These calculated values have been blurred a little, so none is exact

approximate HSE06 run on hafnon, HfSiO4, F_O-La_Hf complex finished: neutral complex dissociation energy = 6.18 eV